Crystal; Symmetry; Theory; Result
La2ScSb3O12; I41md; ML-r²SCAN, quasi-harmonic to first order; r²SCAN orientation-averaged coefficient of linear thermal expansion at 300 K 4.4 10⁻⁶/K
PdGeO4; P2/c; ML-r²SCAN, quasi-harmonic to first order; r²SCAN orientation-averaged coefficient of linear thermal expansion at 300 K 5.7 10⁻⁶/K
Ca2Gd2O5; Pbam; ML-r²SCAN, quasi-harmonic to first order; r²SCAN orientation-averaged coefficient of linear thermal expansion at 300 K 10.7 10⁻⁶/K
Ca3Al8; Immm; ML-r²SCAN, quasi-harmonic to first order; r²SCAN orientation-averaged coefficient of linear thermal expansion at 300 K 15.2 10⁻⁶/K
TiCuAs2; Pnma; ML-r²SCAN, quasi-harmonic to first order; r²SCAN orientation-averaged coefficient of linear thermal expansion at 300 K 13.8 10⁻⁶/K
BaMg2Sb2; P-3m1; ML-r²SCAN, quasi-harmonic to first order; r²SCAN orientation-averaged coefficient of linear thermal expansion at 300 K 12.5 10⁻⁶/K
Ag2B; Pnnm; ML-r²SCAN, quasi-harmonic to first order; r²SCAN orientation-averaged coefficient of linear thermal expansion at 300 K 16.7 10⁻⁶/K
ZrAl11GeNO19; C2; ML-r2SCAN meta-GGA; average linear thermal expansion coefficient at 300 K 4.7 10⁻⁶/K
UCoPd; Imma; ML-r²SCAN, quasi-harmonic to first order; r²SCAN orientation-averaged coefficient of linear thermal expansion at 300 K 13.7 10⁻⁶/K
NiTe2; Cmcm; ML-r²SCAN, quasi-harmonic to first order; r²SCAN orientation-averaged coefficient of linear thermal expansion at 300 K 14.4 10⁻⁶/K
W2Co21B6; Fm-3m; ML-r2SCAN meta-GGA; average linear thermal expansion coefficient at 300 K 9.9 10⁻⁶/K
Sr4AgSn8; Cmmm; ML-r²SCAN, quasi-harmonic to first order; r²SCAN orientation-averaged coefficient of linear thermal expansion at 300 K 19.7 10⁻⁶/K
WNi3; P63/mmc; ML-r2SCAN meta-GGA; average linear thermal expansion coefficient at 300 K 8.3 10⁻⁶/K
Mg4ZnS5; I4/m; ML-r²SCAN, quasi-harmonic to first order; r²SCAN orientation-averaged coefficient of linear thermal expansion at 300 K 16.6 10⁻⁶/K
MgCd3Se4; P-43m; ML-r2SCAN meta-GGA; average linear thermal expansion coefficient at 300 K 4.7 10⁻⁶/K
RhBSe3; P63/m; ML-r²SCAN, quasi-harmonic to first order; r²SCAN orientation-averaged coefficient of linear thermal expansion at 300 K 8.6 10⁻⁶/K
PrMnO4; I41/amd; ML-r2SCAN meta-GGA; average linear thermal expansion coefficient at 300 K 3.3 10⁻⁶/K
Ti2BGa10; I4/mmm; ML-r²SCAN+rVV10, quasi-harmonic to first order; r²SCAN orientation-averaged coefficient of linear thermal expansion at 300 K 13.9 10⁻⁶/K
V3Ga2N; P4132; ML-r2SCAN meta-GGA; average linear thermal expansion coefficient at 300 K 8.7 10⁻⁶/K
MnW4C4; I4/mmm; ML-r²SCAN, quasi-harmonic to first order; r²SCAN orientation-averaged coefficient of linear thermal expansion at 300 K 5.4 10⁻⁶/K
Sr5YMg2CuRh; I-4; ML-r²SCAN, quasi-harmonic to first order; r²SCAN orientation-averaged coefficient of linear thermal expansion at 300 K 17.3 10⁻⁶/K
MnPd; Pm-3m; ML-r2SCAN meta-GGA; average linear thermal expansion coefficient at 300 K 12.1 10⁻⁶/K
NaBa3BiO6; R-3c; ML-r²SCAN, quasi-harmonic to first order; r²SCAN orientation-averaged coefficient of linear thermal expansion at 300 K 14.0 10⁻⁶/K
C24H32FeN2O10; P1; ML-r²SCAN+rVV10, quasi-harmonic to first order; r²SCAN orientation-averaged coefficient of linear thermal expansion at 300 K 18.8 10⁻⁶/K